Surrogate-model predictions.

compound & symmetry & theory & surface formation energy [J/m2] \\
\hline
cubic CoGa$_{3}$Ni$_{2}$Sn$_{3}$(311) slab & F-43m & ML-r2SCAN & 1.00 \\